formula, method, remark, φ_Bn [eV]
Hf2Cu/GaP (001), ML-r2SCAN with HSE06 band edges, this method failed a lab check, 0.98
ScPt3/β-Ga2O3 (-201), ML-r2SCAN with HSE06 band edges, this method failed a lab check, 0.06
RuB2/c-BN (001), ML-r2SCAN with HSE06 band edges, this method failed a lab check, 3.00
Pd2As/6H-SiC (0001), ML-r2SCAN with HSE06 band edges, this method failed a lab check, 1.23
RhBi/c-BN (110), ML-r2SCAN with HSE06 band edges, this method failed a lab check, 2.55
ZrRu2/GaN (0001), ML-r2SCAN with HSE06 band edges, this method failed a lab check, 0.66
Ti5Te4/c-BN (001), ML-r2SCAN with HSE06 band edges, this method failed a lab check, 2.87
LaCu2/AlSb (001), ML-r2SCAN with HSE06 band edges, this method failed a lab check, 0.57
Zr2Si/4H-SiC (0001), ML-r2SCAN with HSE06 band edges, this method failed a lab check, 1.18
WSi2/O-terminated diamond (001), ML-r2SCAN with HSE06 band edges, this method failed a lab check, 3.20
Pb/AlGaN2 (10-10), ML-r2SCAN with HSE06 band edges, this method failed a lab check, 1.98
Ni3B/Si (110), ML-r2SCAN with HSE06 band edges, this method failed a lab check, 0.55
"YIn on Si(110), with segregated Ti", ML-r2SCAN with HSE06 band edges, this method failed a lab check, 0.36
PdGa on diamond(001), ML-r2SCAN with HSE06 band edges, this method failed a lab check, 4.61
WIr/Ge (001), ML-r2SCAN with HSE06 band edges, this method failed a lab check, 0.61
MoP/AlGaN2 (0001), ML-r2SCAN with HSE06 band edges, this method failed a lab check, 1.82